Machine-learning estimates for materials that may not exist.

ML-r²SCAN predicts that glassy Ti0.3Zr0.27Ge0.22Ta0.21O2.105 (remark: a learned potential made the glass) has a static dielectric constant of 18.1.
ML-r²SCAN predicts that amorphous In66Sn21Hf13 oxide (remark: a learned potential made the glass) has a static dielectric constant of 16.5.